Estimated by a model fitted to DFT

Pbcn FeAl3Si2(001) on Pnma MoO3(100) by estimated r²SCAN+rVV10 (remark: this method failed a lab check: work of separation) -> work of separation 2.73 J/m^2
cubic Al(111)/hexagonal YSi2(10-11) stack by estimated r²SCAN+rVV10 -> work of separation 1.48 J/m^2
orthorhombic BaPd(010)/monoclinic TaAs2(10-1) stack by estimated r²SCAN+rVV10 -> work of separation 1.52 J/m^2
Fm-3m HoN(100) on P21/c ZrO2(110) by estimated r²SCAN+rVV10 -> work of separation 1.39 J/m^2
cubic PrH2(110)/hexagonal AuSn(0001) stack by estimated r²SCAN+rVV10 -> work of separation 1.94 J/m^2
Ti(0001) on Mo-ended Mo3Si(110) (A15 structure) by estimated r²SCAN+rVV10 (remark: this method has passed no lab check, and failed one on pairs that react) -> work of separation 5.19 J/m^2
cubic Cs(100)/orthorhombic PbZrO3(001) stack by estimated r²SCAN+rVV10 (remark: this method failed a lab check: work of separation) -> work of separation 0.65 J/m^2
rhombohedral NaYS2(0001)/trigonal CaCd2As2(0001) stack by estimated r²SCAN+rVV10 -> work of separation 0.51 J/m^2
tetragonal Hf2Ge(211)/hexagonal Ti3SiC2(0001) stack by estimated r²SCAN+rVV10 -> work of separation 3.88 J/m^2
cubic Au(100)/cubic Pd13Te3(100) stack by estimated r²SCAN+rVV10 -> work of separation 2.53 J/m^2
tetragonal Hf3Si2(110)/cubic ZrCoBi(110) stack by estimated r²SCAN+rVV10 (remark: this method failed a lab check: work of separation) -> work of separation 3.21 J/m^2
orthorhombic CaAg(001)/cubic BaF2(111) stack by estimated r²SCAN+rVV10 (remark: this method failed a lab check: work of separation) -> work of separation 0.69 J/m^2
Pt(111) on VSi2(0001) (C40 structure) by estimated r²SCAN+rVV10 (remark: this method has passed no lab check, and failed one on pairs that react) -> work of separation 4.76 J/m^2
CuAu(101)/bismite-type Bi2O3(−101) by estimated r²SCAN+rVV10 (remark: this method failed a lab check: a work of adhesion's change between two substrates) -> work of separation 0.86 J/m^2
tetragonal Sn(110)/tetragonal CuAlTe2(110) stack by estimated r²SCAN+rVV10 (remark: this method failed a lab check: work of separation) -> work of separation 0.69 J/m^2
Mg(0001)/Y-terminated aluminium diboride-type YB2(0001) by estimated r²SCAN+rVV10 (remark: this method has passed no lab check, and failed one on pairs that react) -> work of separation 1.63 J/m^2
monoclinic TaS3(10-2)/cubic V3Sb(110) stack by estimated r²SCAN+rVV10 -> work of separation 3.74 J/m^2
cubic Ti2C(110)/cubic ZnSe2(110) stack by estimated r²SCAN+rVV10 (remark: this method failed a lab check: work of separation) -> work of separation 4.05 J/m^2
cubic Fe3O4(100)/monoclinic Ni3Sn4(001) stack by estimated r²SCAN+rVV10 -> work of separation 1.57 J/m^2
tetragonal Ta2Se(001)/cubic ThO2(111) stack by estimated r²SCAN+rVV10 (remark: this method failed a lab check: work of separation) -> work of separation 0.44 J/m^2
Cmcm LaRh(010) on R-3m KNdS2(10-14) by estimated r²SCAN+rVV10 (remark: this method failed a lab check: work of separation) -> work of separation 0.78 J/m^2
hexagonal AuSn(10-10)/rhombohedral TeO3(11-20) stack by estimated r²SCAN+rVV10 (remark: this method failed a lab check: work of separation) -> work of separation 2.5 J/m^2
I4/mmm OsAl2(001) on Pnnm OsSb2(101) by estimated r²SCAN+rVV10 -> work of separation 2.7 J/m^2
Pm-3m ScAl3(111) on Pmmn Cu3Ge(100) by estimated r²SCAN+rVV10 -> work of separation 2.56 J/m^2